Surrogate-model predictions for possibly hypothetical materials (not calculations):

ML-DFT (r2SCAN) run on BaRh4Ga4 (I4/m) finished: reflectivity at 633 nm = 56.7 %
ML-r2SCAN+rVV10 run on PdSb3 (Im-3) finished: reflectivity at 633 nm = 57.8 %